Estimated by a model fitted to DFT

ML-estimated r2SCAN+rVV10 gives cubic HfIr3 (111) deposited on orthorhombic IrSi (010) an ideal work of separation of 4.5 J/m2.
ML-estimated r2SCAN+rVV10 gives tetragonal TiAl3 (001) deposited on cubic LaMg2 (100) an ideal work of separation of 2.3 J/m2.
ML-estimated r2SCAN+rVV10 predicts that orthorhombic IrSi (011) deposited on orthorhombic Zr2Se (100) has an ideal work of separation of 2.2 J/m2.
ML-estimated r2SCAN+rVV10 gives Fe (110) on a Mo-terminated SrMoO3 (001) (cubic perovskite structure) substrate (remark: this method has passed no lab check, and failed one on pairs that react) an ideal work of separation of 2.8 J/m2.
ML-estimated r2SCAN+rVV10 predicts that rhombohedral Sb (0001) deposited on hexagonal Si3N4 (0001) (remark: this method failed a lab check: work of separation) has an ideal work of separation of 1.3 J/m2.
ML-estimated r2SCAN+rVV10 predicts that cubic Pd13Te3 (100) deposited on cubic ScPt3 (100) has an ideal work of separation of 3.5 J/m2.
ML-estimated r2SCAN+rVV10 predicts that cubic YPt3 (100) deposited on tetragonal NbAs (001) has an ideal work of separation of 4.8 J/m2.
ML-estimated r2SCAN+rVV10 gives hexagonal Nd (0001) deposited on SiO2 (101) [I-42d] (remark: this method failed a lab check: work of separation) an ideal work of separation of 2.7 J/m2.
ML-estimated r2SCAN+rVV10 predicts that orthorhombic Pd3S (111) deposited on hexagonal AgAlO2 (10-10) (remark: this method failed a lab check: work of separation) has an ideal work of separation of 1.2 J/m2.
ML-estimated r2SCAN+rVV10 predicts that hexagonal Nb3Se4 (10-10) deposited on cubic LiZnN (110) (remark: this method failed a lab check: work of separation) has an ideal work of separation of 1.9 J/m2.
ML-estimated r2SCAN+rVV10 gives Pm-3m K3OI(110) on P-4m2 InGaAs2(100) [zincblende (110)] an ideal work of separation of 0.3 J/m2.
ML-estimated r2SCAN+rVV10 gives tetragonal NbGa3 (112) deposited on monoclinic GdNbO4 (010) (remark: this method failed a lab check: work of separation) an ideal work of separation of 1.2 J/m2.
ML-estimated r2SCAN+rVV10 gives hexagonal Be (10-10) deposited on cubic YbIn (110) an ideal work of separation of 2.3 J/m2.
ML-estimated r2SCAN+rVV10 gives SnSe (100) [Pnma] deposited on rhombohedral Tl2O (0001) an ideal work of separation of 0.4 J/m2.
ML-estimated r2SCAN+rVV10 predicts that cubic Pt (100) deposited on hexagonal Na3P (10-10) (remark: this method failed a lab check: work of separation) has an ideal work of separation of 2 J/m2.
ML-estimated r2SCAN+rVV10 gives tetragonal TiAl3 (001) deposited on hexagonal HfB2 (11-20) an ideal work of separation of 4.2 J/m2.
ML-estimated r2SCAN+rVV10 gives orthorhombic Zr3AlN (001) deposited on cubic KCl (100) (remark: this method failed a lab check: work of separation) an ideal work of separation of 0.5 J/m2.
ML-estimated r2SCAN+rVV10 gives cubic Ir (111) deposited on cubic ScPt (110) an ideal work of separation of 4.1 J/m2.
ML-estimated r2SCAN+rVV10 gives Pnma SrNbO3(010) on Fd-3m C(100) (remark: this method failed a lab check: work of separation) an ideal work of separation of 4 J/m2.
ML-estimated r2SCAN+rVV10 predicts that hexagonal RhTe (10-11) deposited on cubic Na2O (111) (remark: this method failed a lab check: work of separation) has an ideal work of separation of 0.8 J/m2.
ML-estimated r2SCAN+rVV10 predicts that trigonal HfTe2 (0001) deposited on hexagonal ScAl3C3 (0001) (remark: this method failed a lab check: work of separation) has an ideal work of separation of 1.3 J/m2.
ML-estimated r2SCAN+rVV10 predicts that cubic NiO (100) deposited on tetragonal BaCu2O2 (001) has an ideal work of separation of 1.1 J/m2.
ML-estimated r2SCAN+rVV10 gives R-3m KHoS2(0001) on Fm-3m Mg2Si(111) an ideal work of separation of 0.3 J/m2.
ML-estimated r2SCAN+rVV10 predicts that cubic Co2MnGe (110) deposited on orthorhombic HfGeTe4 (010) (remark: this method failed a lab check: work of separation) has an ideal work of separation of 1.2 J/m2.